# A fitted model's guesses for materials that may not exist (not calculations)

According to ML-r2SCAN meta-GGA, Mg1 Y2 Zn1 (space group No. 123) has a second-order elastic constant C11 of 73 GPa.
According to ML-DFT (PBEsol), Ga4 H4 Pt1 (space group No. 166) has a density of 7.00 g cm⁻³.
According to ML-r2SCAN+rVV10, Hg3 S4 Zn1 (space group No. 215) (300 K) has a κL of 0.63 W/mK.
At the ML-r2SCAN+rVV10 level, Ni1 Te3 Ti1 (space group No. 186) shows an imaginary part of the interband dielectric function at 1.25 eV of 21.4.